Machine-learning estimates (not first-principles results)

formula & space group & method & remark & result \\
\hline
cubic RbCaF$_{3}$ (100)/cubic SnTe (110) heterojunction, fit 2 & - & ML-r2SCAN+rVV10 with HSE06 band edges & - & valence offset (film less substrate) -5.19 eV \\
NaNbO3/K0.5Na0.5NbO3 on K0.5Na0.5Ta0.5Nb0.5O3(001) & - & an ML model of a dielectric-dependent hybrid + spin-orbit coupling & this method failed a lab check & electron barrier from the first layer into the second -0.19 eV \\
HIPaS & R3m & ML-r2SCAN+rVV10 & - & plasma frequency 0.59 eV \\
glassy aluminum tantalum silicon oxide (Ta/(Al+Ta+Si) = 0.23, Si/(Al+Ta+Si) = 0.18) & - & ML-HSE06 & a learned potential made the glass & predicted gap with tail states 5.06 eV \\